Estimates, from a fitted model

For each compound: ML-estimated melting point T_m [K]; ML-estimated average atomic volume [Å³]; ML-estimated modulus of compression [GPa]; ML-estimated enthalpy of formation ΔH_f [eV/atom]; ML-estimated Young's modulus [GPa]
Bi0.79Sb1.21Se3, 914, 27, 34.6, -0.27, 39.3
Hf2Si7, 1653, 16.0, 131, -0.41, 224
VGa4, 955, 17.2, 85, -0.17, 150
YbSi, 1672, 21, 78, -0.73, 114
Rb6W11O36, 1326, 14.9, 83, -2.3, 117
HfCu (Pnma), 1417, 17.0, 123, -0.18, 125
TlBrCl2, 387, 31, 13.7, -0.74, 15.4
Zr26Fe8In9 (P4/mbm), 1548, 20, 105, -0.33, 132
Al3Cu, 917, 15.4, 94, -0.13, 120
Al2FeS4, 1482, 19.0, 59, -1.2, 78
AlNb, 2114, 16.8, 152, -0.39, 213
LaCa, 1164, 40, 22.9, -0.05, 30.5
IrNiSi, 1582, 12.3, 240, -0.56, 229
NbSi (Fm-3m), 2440, 15.4, 192, -0.63, 289
Cs3K2Al3F14, 942, 16.9, 28.9, -3.6, 39.8
CeSi3, 1719, 18.3, 93, -0.54, 150
InCl3 (Pnma), 662, 26, 14.2, -1.4, 20.4
Zr13Al9, 1855, 20, 104, -0.51, 166
GeSe3Pb, 937, 27, 28.5, -0.41, 36.9
K2PH5O6, 682, 11.5, 26.9, -1.7, 33.6
PF3, 184, 17.5, 5.1, -2.4, 9.2
Na2H5F7, 346, 11.0, 18.0, -2.1, 22.0
RhCoSi, 1594, 12.1, 218, -0.60, 246
Ag2AsS3, 733, 22, 36.9, -0.13, 33.6